Rough figures, taken from calculations and perturbed at random

Q: What does approximate HSE06 hybrid DFT give for a vacancy–zirconium defect pair (V_O–Zr_Y) in cubic Y2O3?
A: The acceptor ionization energy (0/-1) is 5.4 eV.

Q: What does approximate HSE06 hybrid DFT give for a vacancy–carbon defect pair (V_Al–C_Al) in α-Al2O3 in R-3c (remark: C_Al–v_Al(-3) may not be converged; C_Al–v_Al(-4) may not be converged)?
A: The transition level ε(-3/-4) measured from the VBM is 6.78 eV.

Q: What does approximate HSE06 hybrid DFT give for a gallium–gallium defect pair (Ga_Sn–Ga_Sn) in α-SnO in P4/nmm?
A: The binding energy Eb ((Ga_Sn-Ga_Sn) (q = 0) from Ga_Sn (q = 0) + Ga_Sn (q = 0), energy cost of separating the pair) is 0.84 eV.

Task: estimate the approximate HSE06 hybrid DFT result for a tantalum–fluorine defect pair (Ta_Hf–F_O) in monoclinic ordered Hf0.5Zr0.5O2 in Pc (ordered alloy phase) (remark: some electrons of Ta_Hf(-3) may be the host's own).
Answer: binding energy Eb ((F_O-Ta_Hf) (q = -2) from F_O (q = +1) + Ta_Hf (q = -3), energy cost of separating the pair) 0.7 eV

Q: What does approximate HSE06 hybrid DFT give for Li on Zn's site next to Li on Zn's site in zinc-blende ZnSe in F-43m?
A: The binding energy Eb (neutral defects, energy cost of separating the pair) is 0.19 eV.

Task: estimate the approximate r2SCAN meta-GGA result for interstitial helium (He_i) diffusion in fcc Pt.
Answer: ΔEm for 3D migration 0.26 eV

Task: estimate the approximate HSE06 hybrid DFT result for a carbon vacancy (V_C) in cubic C in Fd-3m.
Answer: acceptor ionization energy (0/-1) 2.51 eV

Q: What does approximate HSE06 hybrid DFT give for interstitial chlorine (Cl_i) diffusion in bixbyite Sc2O3 (singly positive)?
A: The ΔEm for 3D migration is 2.16 eV.

Task: estimate the approximate HSE06 hybrid DFT result for Mg on Hf's site next to N on O's site in HfO2 in Pca21 (remark: the host may rearrange around Mg_Hf–N_O(0)).
Answer: binding energy Eb ((Mg_Hf-N_O) (q = 0) from Mg_Hf (q = -2) + N_O (q = +2), energy cost of separating the pair) 1.54 eV

Task: estimate the approximate HSE06 hybrid DFT result for N on O's site next to Si on Hf's site in HfSiO4 in I41/amd (remark: N_O–Si_Hf(+4) may not be converged).
Answer: transition level ε(+4/+3) measured from the VBM 1.04 eV

Task: estimate the approximate HSE06 hybrid DFT result for a zirconium–zinc defect pair (Zr_Al–Zn_Al) in wurtzite AlN in P6_3mc.
Answer: acceptor ionization energy (0/-1) 5.43 eV

Q: What does approximate HSE06 hybrid DFT give for interstitial lithium (Li_i) diffusion in wurtzite GaN (singly positive)?
A: The migration energy along [0 0 1] is 1.56 eV.

Q: What does approximate HSE06 hybrid DFT give for a hydrogen–vacancy defect pair (H_i–V_Ga) in monoclinic Ga2O3 (remark: v_Ga–H_i can rearrange into a lower defect; v_Ga can rearrange into a lower defect)?
A: The binding energy Eb (neutral defects, energy cost of separating the pair) is 4.13 eV.

Q: What does approximate HSE06 hybrid DFT give for F on O's site next to Ta on Sn's site in rutile SnO2 in P42/mnm?
A: The binding energy Eb ((F_O-Ta_Sn) (q = +2) from F_O (q = +1) + Ta_Sn (q = +1), energy cost of separating the pair) is -0.23 eV.

Task: estimate the approximate HSE06 hybrid DFT result for F on S's site next to F on S's site in 2H-MoS2 in P63/mmc (remark: F_S–F_S(+2) has its parts in two layers).
Answer: binding energy Eb ((F_S-F_S) (q = +2) from F_S (q = +1) + F_S (q = +1), energy cost of separating the pair) 0.18 eV

Task: estimate the approximate HSE06 hybrid DFT result for interstitial indium (In_i) diffusion in rutile GeO2 (triply positive) (remark: In r2SCAN a form with the displaced host atom further from the guest, or the host further rearranged, lies up to 0.5 eV below the lowest compact form).
Answer: migration energy along [0 0 1] 1.02 eV

Q: What does approximate HSE06 hybrid DFT give for a tin–sulfur defect pair (Sn_Ge–S_Ge) in diamond-cubic Ge in Fd-3m?
A: The binding energy Eb (n-type limit, EF = Ec, energy cost of separating the pair) is -0.53 eV.

Task: estimate the approximate HSE06 hybrid DFT result for a rhenium–oxygen defect pair (Re_W–O_S) in 2H-WS2 (remark: at or just beyond a band edge in HSE06).
Answer: acceptor ionization energy (0/-1) 1.31 eV

Q: What does approximate HSE06 hybrid DFT give for a nitrogen–bismuth defect pair (N_Si–Bi_Si) in c-Si?
A: The binding energy Eb ((Bi_Si-N_Si) (q = 0) from Bi_Si (q = +1) + N_Si (q = -1), energy cost of separating the pair) is 1.97 eV.

Task: estimate the approximate HSE06 hybrid DFT result for B on Be's site next to a vacancy of O in wurtzite BeO in P63mc (remark: B_Be–v_O(-3) can rearrange into a lower defect; B_Be–v_O(-5) can rearrange into a lower defect; B_Be–v_O(-5) is lower with its parts further apart; some electrons of B_Be–v_O(-5) may be the host's own; B_Be–v_O(-5) may not be converged; B_Be–v_O can rearrange into a lower defect).
Answer: transition level ε(-3/-5) measured from the VBM 9.23 eV

Q: What does approximate HSE06 hybrid DFT give for a vacancy–tellurium defect pair (V_Ga–Te_P) in 3C-GaP (remark: v_Ga can rearrange into a lower defect)?
A: The binding energy Eb ((Te_P-V_Ga) (q = 0) from Te_P (q = +1) + V_Ga (q = -1), energy cost of separating the pair) is 1.57 eV.

Task: estimate the approximate HSE06 hybrid DFT result for a tin–carbon defect pair (Sn_In–C_As) in CuAu-type In0.5Ga0.5As (ordered alloy phase).
Answer: binding energy Eb (p-type limit, EF = Ev, energy cost of separating the pair) 0.33 eV

Q: What does approximate r2SCAN meta-GGA give for interstitial beryllium (Be_i) diffusion in 3C-SiC (doubly positive)?
A: The ΔEm for 3D migration is 2.8 eV.

Q: What does approximate HSE06 hybrid DFT give for a vacancy–zinc defect pair (V_As–Zn_Ga) in zincblende GaAs (remark: the host may rearrange around Zn_Ga–v_As(-2))?
A: The transition level ε(0/-2) measured from the VBM is 0.94 eV.